The (10-10) surface of HfWC2 (P63/mmc) was studied in ML-DFT-r2SCAN, where its r2SCAN-calculated hydrogen adsorption energy ΔE_H equals -1.0 eV.